amorphous Ti61Pd27Mg12 oxide / ML-HSE (remark: a learned potential made the glass) / predicted energy gap including band tails: 3.58 eV
melt-quenched amorphous SiO₂–Al₂O₃–Y₂O₃ (61.1 mol% SiO₂, 19.4 mol% Al₂O₃, 19.4 mol% Y₂O₃) / ML-HSE (remark: a learned potential made the glass) / predicted energy gap including band tails: 5.70 eV
melt-quenched amorphous Si₀.₆₆Ta₀.₂₆Y₀.₀₈O₁.₅₇N₀.₃₅ / ML-r²SCAN (remark: a learned potential made the glass) / predicted energy gap including band tails: 2.88 eV
amorphous Al82La10Si8 oxide / ML-HSE (remark: a learned potential made the glass) / predicted energy gap including band tails: 5.36 eV
melt-quenched amorphous Ge₂₄Si₂₈Se₂₅S₂₃ (at.%) / ML-HSE (remark: a learned potential made the glass) / predicted band gap Eg excluding band-tail states: 2.16 eV
melt-quenched amorphous Ge₂₈Sb₃Te₃₇S₃₂ (at.%) / ML-HSE (remark: a learned potential made the glass) / predicted band gap Eg excluding band-tail states: 1.70 eV
melt-quenched amorphous Ge₃₈As₂₉Te₂₉S₄ (at.%) / ML-HSE (remark: a learned potential made the glass) / predicted band gap Eg excluding band-tail states: 1.37 eV
melt-quenched amorphous Ge₂₈S₇₂ (at.%) / ML-r²SCAN+D3 (remark: a learned potential made the glass) / predicted band gap Eg excluding band-tail states: 2.43 eV
melt-quenched amorphous SrO–Al₂O₃–Ta₂O₅ (60.1 mol% SrO, 23.8 mol% Al₂O₃, 16.1 mol% Ta₂O₅) / ML-r²SCAN (remark: a learned potential made the glass) / predicted energy gap including band tails: 4.09 eV
melt-quenched amorphous Sc₀.₇₃Ta₀.₁₆Y₀.₁₁O₁.₀₁N₀.₄₃ / ML-r²SCAN (remark: a learned potential made the glass) / predicted energy gap including band tails: 2.92 eV
melt-quenched amorphous Si₀.₃₅Al₀.₂₆Sr₀.₂₂Sc₀.₁₇O₁.₀₄N₀.₃₅ / ML-HSE (remark: a learned potential made the glass) / predicted energy gap including band tails: 4.22 eV
melt-quenched amorphous Ga₁₆Sb₃₁Se₅₃ (at.%) / ML-HSE (remark: a learned potential made the glass) / predicted band gap Eg excluding band-tail states: 1.83 eV
melt-quenched amorphous GeO₂–SrO–La₂O₃–MgO (50.5 mol% GeO₂, 28 mol% SrO, 7.5 mol% La₂O₃, 14 mol% MgO) / ML-HSE (remark: a learned potential made the glass) / predicted energy gap including band tails: 4.87 eV
melt-quenched amorphous Sb₆₁Se₃₉ (at.%) / ML-HSE (remark: a learned potential made the glass) / predicted band gap Eg excluding band-tail states: 1.32 eV
melt-quenched amorphous As₇Sb₈Te₈₅ (at.%) / ML-HSE (remark: a learned potential made the glass) / predicted band gap Eg excluding band-tail states: 1.09 eV
amorphous Ge69Al23Y8 oxynitride with 11% N / ML-HSE (remark: a learned potential made the glass) / predicted energy gap including band tails: 4.11 eV